# Learned estimates of DFT results for known or invented materials

Compound  Space group  Method  Remark  Result
Sr16Sc15PdO48  Cm  ML-r2SCAN+U  -  bulk modulus 138 GPa
H14C11BrCl3O6  P1  ML-HSE  -  estimated band gap 4.69 eV
ZnMo on amorphous Al2O3  -  ML-r²SCAN  a learned potential made the glass; this method failed a lab check  effective work function 3.90 eV
ordered Sr3.75Ca1.25Mg3(120) surface  I41  ML-r²SCAN  -  surface energy 0.50 J/m²